# Approximate values from a learned model for real and hypothetical materials (not first-principles results)

Task: estimate the ML-r2SCAN result for the Cr_Mg + Mg_Cr antisite pair in MgCrC2 (P6_3/mmc) (charge: 0).
Answer: swap energy ΔE_swap for two nearby atoms 1.66 eV

Task: estimate the ML-r2SCAN result for the Cu_Pb + Pb_Cu antisite pair in Cu3Pb (Pmmn) (charge: 0).
Answer: swap energy ΔE_swap for two nearby atoms 1.00 eV